{"compound": "Zr3TaAl4C4", "space_group": "Pma2", "system": "(100) surface", "method": "ML-PBEsol", "vacuum work function [eV]": 4.02}
{"compound": "Ga2TeSe2", "space_group": "I41md", "system": "point defect Cl_Te", "method": "ML-DD-RSH-CAM", "remark": "further charges may be stable", "E(+/0) - E_VBM [eV]": 1.79}
{"compound": "Al0.0625Ga0.9375Sb/InAs on AlSb(110)", "method": "ML-HSE06 + spin-orbit coupling", "remark": "this method failed a lab check", "valence band discontinuity ΔEv (positive if higher in the first layer) [eV]": 0.54}
{"compound": "Rb2Se(110) on hexagonal CuAlO2(11-20)", "method": "ML-r2SCAN+rVV10 with HSE06 band edges", "valence band discontinuity ΔEv (positive if higher in the film) [eV]": 0.24}
{"compound": "La2Y7CrS10", "space_group": "P212121", "method": "ML-HSE06", "estimated band gap Eg [eV]": 0.00}
{"compound": "(1 1 0)-oriented TiGa5 surface", "space_group": "I4/mcm", "method": "an ML model of the study of adsorption in HSE06+D4 (starting from r2SCAN's structures)", "CO adsorption energy (HSE06+D4) [eV]": -1.34}
{"compound": "La3Ni8", "space_group": "Amm2", "method": "ML-r2SCAN", "ΔEf [eV atom⁻¹]": -0.23}
{"compound": "HfZrN", "space_group": "Imma", "system": "point defect V_N[0], N-rich growth conditions", "method": "ML-r2SCAN", "ΔEf [eV]": 4.18}
{"compound": "Zr2TiN3", "space_group": "I4/mmm", "system": "point defect V_N[0], N-rich growth conditions", "method": "ML-r2SCAN", "ΔEf [eV]": 3.07}
{"compound": "Sc5AuGa6", "space_group": "Immm", "method": "ML-r2SCAN", "estimated band gap Eg [eV]": 0.00}
{"compound": "Hf", "space_group": "P63/mmc", "system": "single gold impurity atom", "method": "ML-r2SCAN", "ΔH_sol (elemental solute reference) [eV]": -0.46}
{"compound": "K2ZrF6", "space_group": "P-3m1", "method": "ML-r2SCAN0", "optical permittivity ε_opt": 2.02}
{"compound": "Ca2Si", "space_group": "Fm-3m", "method": "ML-r2SCAN", "static relative permittivity": 16.8}
{"compound": "KIn2GaBr4", "space_group": "P2/m", "method": "ML-r2SCAN+rVV10, without spin-orbit coupling, averaged at 300 K", "average hole effective mass [m0]": 0.34}
{"compound": "La(111) in contact with LiNbO3(11−20)", "method": "ML-r2SCAN+rVV10 with HSE06 band edges", "n-type barrier height [eV]": 0.58}
{"compound": "Ir3Sn gate electrode on HfO2", "method": "ML-r2SCAN", "remark": "a learned potential made the glass", "work of separation W_sep without relaxation [J m-2]": 0.93}
{"compound": "crystalline Co3Mo gate electrode on HfO2", "method": "ML-r2SCAN", "remark": "a learned potential made the glass", "work of separation W_sep without relaxation [J m-2]": 2.28}
{"compound": "4H-SiC covered by Si0.8Cu0.2O1.8", "method": "ML-r2SCAN with hybrid band edges", "remark": "a learned potential made the glass; this method failed a lab check", "electron barrier height [eV]": 1.97}
{"compound": "PtRh on amorphous Al2O3", "method": "ML-r2SCAN", "remark": "a learned potential made the glass", "work of separation W_sep without relaxation [J m-2]": 1.26}
{"compound": "In0.3125Ga0.6875As0.9375P0.0625/InAlP (In fraction 0.25) heterojunction grown on In0.6875Ga0.3125P(110)", "method": "ML-HSE06 + spin-orbit coupling", "remark": "this method failed a lab check", "valence band discontinuity ΔEv (positive if higher in the first layer) [eV]": 0.76}
{"compound": "Na2Se", "space_group": "Cmcm", "method": "ML-r2SCAN", "optical permittivity ε_opt": 3.69}
{"compound": "ordered CrSeI0.5Cl0.5", "space_group": "Pmm2", "method": "ML-r2SCAN+rVV10", "electron effective mass [m0]": 0.65}
{"compound": "K2Pt3S4", "space_group": "Fmmm", "system": "point defect V_S[0], S-rich growth conditions", "method": "ML-r2SCAN", "ΔEf [eV]": 2.45}
{"compound": "SrNiO2", "space_group": "Cmcm", "system": "Sr vacancy diffusion, ion charge: 2, path: the easiest", "method": "ML-HSE06 on a learned potential's paths", "barrier height for migration [eV]": 1.41}
{"compound": "amorphous Si77Mg12Al11 oxide", "method": "ML-r2SCAN", "remark": "a learned potential made the glass", "estimated Eg (with band tails) [eV]": 4.70}
{"compound": "Ti5Te4(100)/SrS(100) Schottky contact", "method": "ML-r2SCAN+rVV10 with HSE06 band edges", "remark": "this method failed a lab check", "n-type barrier height [eV]": 1.31}
{"compound": "YRh2", "space_group": "P6/mmm", "method": "ML-LDA", "ΔEf [eV atom⁻¹]": -0.61}
{"compound": "Na5Nb2F13", "space_group": "C2/m", "method": "ML-r2SCAN", "compression modulus [GPa]": 43.1}
{"compound": "AgGaV2O7", "space_group": "P-1", "method": "ML-HSE06", "estimated band gap Eg [eV]": 3.19}
{"compound": "glassy Si45N13H42 (mass density 2.312 g cm⁻³)", "method": "ML-r2SCAN+rVV10", "remark": "a learned potential made the glass", "E-modulus [GPa]": 102}
{"compound": "VFe6Zn", "space_group": "R-3m", "method": "ML-r2SCAN", "modulus of rigidity [GPa]": 69}
{"compound": "BaIr2Al9", "space_group": "I41/amd", "method": "ML-r2SCAN", "compression modulus [GPa]": 106}